compound & symmetry & functional & modulus of elasticity in shear [GPa] \\
\hline
Y$_{3}$Rh$_{2}$Ga & P4/mmm & ML-r2SCAN & 34 \\
Sr4CeUZn2S10 & Cmc21 & ML-r2SCAN & 26 \\
Zn2Si2AsP3 & C2 & ML-r2SCAN & 57 \\
Ti$_{6}$Ga$_{4}$Si$_{15}$Ni$_{6}$Au$_{3}$ & C2/m & ML-r2SCAN & 75 \\
TlFeBr$_{5}$ & Pnma & ML-r²SCAN+rVV10 & 6 \\
ZrCu$_{4}$ & P4/mbm & ML-PBEsol & 49 \\
CaCoF6 & R-3 & ML-r²SCAN+U & 16 \\
La$_{3}$As$_{7}$Te$_{4}$ & C2/m & ML-r2SCAN & 23 \\